Estimates for ideal, clean interfaces

cubic ScAs(100)/orthorhombic Ru₂Si(001) interface
functional: ML-predicted r²SCAN+rVV10
work of separation: 2.2 J/m²

hexagonal FeSn(202̄1)/cubic AlP(110) interface
functional: ML-predicted r²SCAN+rVV10
remark: this method failed a lab check: work of separation
work of separation: 1.2 J/m²

pyrochlore Lu₂Sn₂O₇(110)/orthorhombic GdAlO₃(001) interface
functional: ML-predicted r²SCAN+rVV10
work of separation: 1.5 J/m²

P-3m1 HfTe2(0001) on Pm-3m YbPd(111)
functional: ML-predicted r²SCAN+rVV10
work of separation: 1.4 J/m²

tetragonal K₂HgO₂(001)/monoclinic Sc₂Si₂O₇(110) interface
functional: ML-predicted r²SCAN+rVV10
work of separation: 0.3 J/m²

CsCl-type PrHg(110)/WC-type MoP(101̄1) interface
functional: ML-predicted r²SCAN+rVV10
work of separation: 2.7 J/m²

rhombohedral PtTe(0001)/bct Pa(101) interface
functional: ML-predicted r²SCAN+rVV10
work of separation: 2.1 J/m²

P63/mmc GaS(0001) on C2/c Nb2O5(001)
functional: ML-predicted r²SCAN+rVV10
work of separation: 0.2 J/m²

I41/amd WB(001) on Fm-3m NaH(100)
functional: ML-predicted r²SCAN+rVV10
remark: this method failed a lab check: work of separation
work of separation: 1.2 J/m²

hexagonal HfB₂(0001)/orthorhombic Cu₂GeTe₃(121) interface
functional: ML-predicted r²SCAN+rVV10
work of separation: 2.9 J/m²

tetragonal Hf₂Ge(211)/marcasite-type NiSb₂(010) interface
functional: ML-predicted r²SCAN+rVV10
work of separation: 2.1 J/m²

cubic SrTl(111)/hexagonal Mg(0001) interface
functional: ML-predicted r²SCAN+rVV10
work of separation: 1.3 J/m²

Pm-3m MgPd(110) on I4/mcm Zr2Ni(101)
functional: ML-predicted r²SCAN+rVV10
work of separation: 2.8 J/m²

P4/mmm FeNi(100) on Pbcn V2C(110)
functional: ML-predicted r²SCAN+rVV10
work of separation: 4.7 J/m²

cubic Nb₃Sn(100)/tetragonal FePd(001) interface
functional: ML-predicted r²SCAN+rVV10
work of separation: 4.3 J/m²

hexagonal PdTe(101̄1)/hexagonal GaS(0001) interface
functional: ML-predicted r²SCAN+rVV10
remark: this method failed a lab check: work of separation
work of separation: 0.3 J/m²